Estimates, from a fitted model

For each compound: ML-estimated elastic constant C11 [GPa]; ML-estimated melting point [K]; ML-estimated highest phonon frequency [wavenumbers]; ML-estimated thermal conductivity [W/(cm K)]
TmIn8Fe4 is 146 1200 232 0.090
K2SBr6 is 22.7 770 315 0.0071
SrBr2O6 is 56 780 827 0.0163
Au4MnPb is 128 1000 173 0.188
La2Sb0.1Ge2.9 is 112 1500 222 0.0278
Ga3Sn5.9Te1.1 is 76 570 196 0.169
Mg0.25Ni0.75O (Fm-3m, No. 225) is 322 2300 527 0.186
FK0.05Li0.95 is 106 1000 368 0.070
BeAg3H5 is 67 630 1872 0.0401
Ba3Ta2Cd0.99Ni0.01O9 is 238 2200 837 0.0224
Zr(CrO4)2 is 115 1200 1006 0.0386
HoSeF is 141 1900 343 0.0388
YCo2B2C (I4/mmm, No. 139) is 307 1900 1082 0.258
La0.06Ce0.94Hg6 is 72 760 140 0.125
Pb3CaTa2O9 is 138 1600 849 0.0127
Mo2.1Ir1.9 is 570 2600 221 0.54
Nb0.65Mo0.35 is 330 2500 263 0.83
TbC2Si2 (I4/mmm, No. 139) is 333 2300 881 0.265
Sc6SeS12 is 117 1500 436 0.0261
BaMn0.25Nb0.75O3 is 236 2000 795 0.0201
Ba0.75Sr0.25O2 (I4/mmm, No. 139) is 135 1500 860 0.0141
CsBiF4 is 62 880 437 0.0065
Sr0.94Mn1.33Te0.67O6 is 174 1500 780 0.0233
Mo3Sb5.24Te1.76 is 182 1500 261 0.0421